According to ML-r²SCANh, CaB4O7 in Pnma (remark: without LO-TO splitting) has a highest-frequency Γ mode without LO–TO splitting of 1330 cm-1. According to ML-r²SCAN, Ta5Mn5P8Rh8 in P-3m1 (remark: without LO-TO splitting) has a highest-frequency Γ mode without LO–TO splitting of 414 cm-1. At the ML-r²SCAN+U level, TiMn₃Si₈O₂₄ in P4₂/mnm (remark: without LO-TO splitting) shows a highest-frequency Γ mode without LO–TO splitting of 1056 cm-1. According to ML-r²SCAN+U, Zr₄TiSnPb₂O₁₆ in P3̄m1 (remark: without LO-TO splitting) has a highest-frequency Γ mode without LO–TO splitting of 720 cm-1. According to ML-r²SCAN, Na2Se5 in P3121 (remark: without LO-TO splitting) has a highest-frequency Γ mode without LO–TO splitting of 248 cm-1. At the ML-r²SCAN level, LiHoW2O8 in P2/c (remark: without LO-TO splitting) shows a highest-frequency Γ mode without LO–TO splitting of 927 cm-1. At the ML-r²SCAN level, RbSc₂B₂O₂ in P6̄m2 (remark: without LO-TO splitting) shows a highest-frequency Γ mode without LO–TO splitting of 870 cm-1. According to ML-r²SCAN, YV2Cu2O8 in Pnma (remark: without LO-TO splitting) has a highest-frequency Γ mode without LO–TO splitting of 902 cm-1.